Machine-learning estimates for materials that may not exist

Ra2ScOsO6 [Fm-3m, cubic] by ML-r2SCAN -> frequency of the strongest IR mode 375 cm-1
Ca3CdMnO6 [R-3c] by ML-r2SCAN+U and HSE06 -> frequency of the strongest IR mode 395 cm-1
LaTmO3 [R-3c, rhombohedral] by ML-r2SCAN+U and HSE06 -> frequency of the strongest IR mode 305 cm-1
ZnInAlSe2S2 [C2, monoclinic] by ML-r2SCAN -> frequency of the strongest IR mode 391 cm-1
YbVGe4O10 [P4/ncc, tetragonal] by ML-r2SCAN+U and HSE06 -> frequency of the strongest IR mode 735 cm-1
Ba3Ca2Cl7F3 [Pbcm] by ML-r2SCAN -> frequency of the strongest IR mode 248 cm-1
hexagonal tungsten bronze-type AlF3 by ML-r2SCAN -> frequency of the strongest IR mode 626 cm-1
BaMo3S6 [Amm2, orthorhombic] by ML-r2SCAN -> frequency of the strongest IR mode 336 cm-1
Na2NiInF7 [Imma, orthorhombic] by ML-r2SCAN+U and HSE06 -> frequency of the strongest IR mode 464 cm-1
CaLa8Ag2RuO16 [Immm, orthorhombic] by ML-r2SCAN+U and HSE06 -> frequency of the strongest IR mode 274 cm-1
K8GeSb4 [Fd-3m, cubic] by ML-r2SCAN+rVV10 and r2SCAN -> frequency of the strongest IR mode 139 cm-1
SrMoOF4 [Pbcm] by ML-r2SCAN+U and HSE06 -> frequency of the strongest IR mode 614 cm-1
MnW(ScO4)2 [P21/m, monoclinic] by ML-r2SCAN+U and HSE06 -> frequency of the strongest IR mode 459 cm-1
Ba3Ca9Te8S4 [P-1, triclinic] by ML-r2SCAN+rVV10 and r2SCAN -> frequency of the strongest IR mode 203 cm-1
ordered Ba0.8Ca1.2Gd2O5 [P-1, triclinic] by ML-r2SCAN -> frequency of the strongest IR mode 251 cm-1
CaGe(PO4)2 [C2/c] by ML-r2SCAN -> frequency of the strongest IR mode 979 cm-1
LaCuOSe [Cmme, orthorhombic] by ML-r2SCAN -> frequency of the strongest IR mode 332 cm-1
K2NaAlO3 [P-1] by ML-r2SCAN -> frequency of the strongest IR mode 725 cm-1
SbMoCl3 [Pnma, orthorhombic] by ML-r2SCAN+rVV10 and r2SCAN -> frequency of the strongest IR mode 216 cm-1
Ag2CoGaF7 weberite by ML-r2SCAN+U and HSE06 -> frequency of the strongest IR mode 475 cm-1
ordered CuScSe0.5S1.5 [C2, monoclinic] by ML-r2SCAN -> frequency of the strongest IR mode 295 cm-1
C2H4N8O2Zn [C2/c, monoclinic] by ML-r2SCAN+rVV10 and r2SCAN -> frequency of the strongest IR mode 3156 cm-1
Y2OSeF2 [R-3m, rhombohedral] by ML-r2SCAN -> frequency of the strongest IR mode 351 cm-1
Rb2PuF6 [P2/m, monoclinic] by ML-r2SCAN+U and HSE06 -> frequency of the strongest IR mode 412 cm-1
Ca2Cu3O4Br2 [I4/mmm, tetragonal] by ML-PBEsol+U -> frequency of the strongest IR mode 498 cm-1
Ca5As4O15 [P-3c1] by ML-r2SCAN -> frequency of the strongest IR mode 662 cm-1
K2LiSbO4 [I-4, tetragonal] by ML-r2SCAN and HSE06 -> frequency of the strongest IR mode 665 cm-1
Cs2MoOCl5 [Cmcm, orthorhombic] by ML-r2SCAN+rVV10 and HSE06 -> frequency of the strongest IR mode 734 cm-1
Hf5Zn6Cu4O18 [Imma] by ML-r2SCAN -> frequency of the strongest IR mode 344 cm-1
Cs2Se [Fm-3m, cubic] by ML-r2SCAN -> frequency of the strongest IR mode 86 cm-1
Zn5In20As8P12Se5 [P1, triclinic] by ML-r2SCAN+rVV10 and r2SCAN -> frequency of the strongest IR mode 291 cm-1
RbNH2SeO3 [P21/c, monoclinic] by ML-r2SCAN -> frequency of the strongest IR mode 2352 cm-1